Machine-learning estimates, not calculations

[estimated r2SCAN+rVV10] TaMoN (001) on TaB (001): work of separation = 3.22 J m⁻²
[estimated r2SCAN+rVV10] Cmc21 Rb2S3(110) on R-3m Sb2Te3(0001): work of separation = 0.24 J m⁻²
[estimated r2SCAN+rVV10] ZrMo₂ (111) on NbTe₄ (111): work of separation = 3.2 J m⁻²
[estimated r2SCAN+rVV10] TiAl₃ (101) on Hf₅Te₄ (110): work of separation = 1.65 J m⁻²
[estimated r2SCAN+rVV10] P42/nmc HfO2(101) on I-42d CaGeN2(110): work of separation = 1.38 J m⁻²
[estimated r2SCAN+rVV10] Ni₃C (011̄2) on TbZn (110): work of separation = 3.67 J m⁻²
[estimated r2SCAN+rVV10] Pd (111)/Si-terminated W5Si3-structured Mo₅Si₃ (110) interface (remark: this method has passed no lab check, and failed one on pairs that react): work of separation = 4.2 J m⁻²
[estimated r2SCAN+rVV10] R-3m Sr2NBr(10-14) on P-4m2 InGaP2(112) [zincblende (110)]: work of separation = 0.77 J m⁻²
[estimated r2SCAN+rVV10] β-W (100) on HfIr₃ (100): work of separation = 6.29 J m⁻²
[estimated r2SCAN+rVV10] BaAg₅ (112̄1) on TbHg (100): work of separation = 2.24 J m⁻²
[estimated r2SCAN+rVV10] NaCl (100) on TiO₂ (100) [P4₂/mnm]: work of separation = 0.21 J m⁻²
[estimated r2SCAN+rVV10] Tc (101̄0) on Zr (0001): work of separation = 4.87 J m⁻²
[estimated r2SCAN+rVV10] Fm-3m LiI(100) on P21/c Ag2SiS3(001): work of separation = 0.27 J m⁻²
[estimated r2SCAN+rVV10] ZnP₂ (001) on SrCaSn (100): work of separation = 1.14 J m⁻²
[estimated r2SCAN+rVV10] Gd₂BiO₂ (101) on Hf₂Ge (211): work of separation = 2 J m⁻²
[estimated r2SCAN+rVV10] WC (101̄1) on TmMg (100): work of separation = 3.64 J m⁻²